Formula	Symmetry	Method	Lowest plasma frequency [eV]
Ag2Ba6Rh	No. 14	ML-r²SCAN	1.33
Ta2CoSnN	P4/mmm	ML-r²SCAN	2.98